{"formula": "amorphous S₀.₆₁As₀.₁₅Si₀.₁₂Se₀.₁₂", "xc": "an ML model of a learned potential", "mass per unit volume [g cm⁻³]": 2.46}
{"formula": "amorphous Se₀.₃₁Si₀.₂₇Ge₀.₂₂Te₀.₂", "xc": "ML-DFT-HSE06", "remark": "a learned potential made the glass", "estimated E_g (without band tails) [eV]": 1.84}
{"formula": "Nb on AlP(001)", "xc": "ML-DFT-r2SCAN", "interface energy [J/m²]": 0.17}
{"formula": "ScSiTe₃", "sg": "P3̄1m, no. 162", "xc": "ML-DFT-r2SCAN", "remark": "without LO-TO splitting", "ω_max(Γ) [cm-1]": 505}
{"formula": "Cs₆IBr₅", "sg": "C2/m, no. 12", "case": "(201̄) surface plane, from the bulk band edges", "xc": "ML-DFT-HSE06", "ionization potential [eV]": 6.14}
{"formula": "Sn₂Cu₂Sr", "sg": "I4/mmm, no. 139", "case": "(001) surface plane", "xc": "ML-DFT-r2SCAN", "work function [eV]": 2.48}
{"formula": "monolayer α-In2Se3 (tetrahedral In down) on Co(10-10)", "xc": "ML-r2SCAN+rVV10 with HSE06 band edges", "remark": "this method failed a lab check", "barrier height Φ_Bn [eV]": 0.20}
{"formula": "Hf4PdCu", "sg": "Cmmm", "xc": "ML-r2SCAN+rVV10", "bulk elastic modulus [GPa]": 141}
{"formula": "film of cubic BaNbO₃(100) on tetragonal Ca₄As₂O(001)", "xc": "ML-r2SCAN+rVV10", "remark": "this method failed a lab check", "work of separation per unit area [J/m²]": 1.41}
{"formula": "K-terminated KMgF₃(001) (cubic perovskite type) with a Ce(111) overlayer", "xc": "ML-r2SCAN+rVV10 with HSE06 band edges", "barrier height Φ_Bn [eV]": 2.57}
{"formula": "Mg₂BrCl₃", "sg": "R3̄m, no. 166", "case": "Fe at the Mg position (Fe_Mg)", "xc": "ML-DFT-HSE06", "remark": "further charges may be stable", "charge-state transition level (+1/0) referenced to the VBM [eV]": 1.62}
{"formula": "Sr2PtCuN", "sg": "P4/mmm", "case": "(113) surface", "xc": "ML-DFT-r2SCAN", "γ_surf [J/m²]": 0.82}
{"formula": "film of Cu₃Zr on a-Al₂O₃", "xc": "ML-DFT-r2SCAN", "remark": "a learned potential made the glass; this method failed a lab check", "metal gate effective work function [eV]": 3.90}
{"formula": "Hf₂CeLiN₄", "sg": "Cmcm, no. 63", "xc": "ML-DFT-r2SCAN", "ħω_p [eV]": 1.49}
{"formula": "niobium subnitride", "sg": "I4₁/amd, no. 141", "case": "N vacancy migration, path: the easiest", "xc": "ML-r2SCAN on a learned potential's paths", "E_mig [eV]": 2.62}
{"formula": "a-B₀.₈Sc₀.₂O₁.₅/SiGe heterojunction", "xc": "ML-r2SCAN with hybrid band edges", "remark": "a learned potential made the glass; this method failed a lab check", "conduction band offset (CBO, barrier for electrons) [eV]": 3.43}